1. NaMg4As2P(001) surface (P4/mmm): ML-RPBE energy of hydrogen adsorption with the revised Perdew–Burke–Ernzerhof (RPBE) functional 1.36 eV